* interface of In0.8125Ga0.1875P with ZnS0.25Se0.0625Te0.6875 on a (110) InP substrate: ML-HSE06 with spin–orbit coupling (remark: this method failed a lab check) conduction band step from In0.8125Ga0.1875P to ZnS0.25Se0.0625Te0.6875 0.63 eV
* KAuO2(011)/trigonal SiO2(10-10) interface: ML-r2SCAN+rVV10 (remark: this method failed a lab check) interface separation energy 1.76 J m-2
* K3Ca2US6 in C2/m: ML-r2SCAN+rVV10 electron effective mass 7.5 m0
* interface of β-Al1.25Ga0.75O3 with β-Al1.5In0.5O3 on a (001) β-Ga2O3 substrate: an ML model of a dielectric-dependent hybrid with spin–orbit coupling (remark: this method failed a lab check) valence band step from β-Al1.5In0.5O3 to β-Al1.25Ga0.75O3 0.05 eV
* a-Si0.6Mg0.21Na0.19O1.505: ML-r2SCAN with HSE06's shift (remark: a learned potential made the glass; this method failed a lab check) estimated E_Tauc 6.00 eV
* SrHf3S6 in C2/m, (111) surface: ML-r2SCAN+rVV10 electron work function 3.77 eV
* Si0.15625Ge0.84375/In0.25Al0.75As0.375P0.625 on Si0.90625Sn0.09375(001): ML-HSE06 with spin–orbit coupling (remark: this method failed a lab check) valence band step from In0.25Al0.75As0.375P0.625 to Si0.15625Ge0.84375 1.12 eV
* GaZrO4 in Cmcm, (011) surface: ML-r2SCAN+U ionization energy 7.10 eV
* bilayer NiS: ML-r2SCAN+rVV10 (remark: this method failed a lab check) separation work 0.454 J m-2
* Zr-ended Zr2SnC(0001) (211 MAX type)–Rh(111) interface: ML-r2SCAN+rVV10 (remark: this method failed a lab check) work of interfacial separation per unit area 5.62 J m-2
* interface of InP with Al0.4375Ga0.5625As on a (001) In0.125Al0.875As substrate: ML-HSE06 with spin–orbit coupling (remark: this method failed a lab check) valence band step from Al0.4375Ga0.5625As to InP -0.13 eV
* a-Ge0.28As0.12Sb0.19Se0.41: ML-r2SCAN+D3 (remark: a learned potential made the glass) energy of formation per atom -0.06 eV/atom